{"formula": "Y3Mg4", "sg": "I4/mmm, tetragonal", "xc": "ML-r2SCAN", "elastic constant (C12) [GPa]": 21}
{"formula": "Fr2Ca2Al4Te6Se3", "sg": "C2/m", "xc": "ML-r2SCAN+SOC", "valence spin splitting [meV]": 0.00}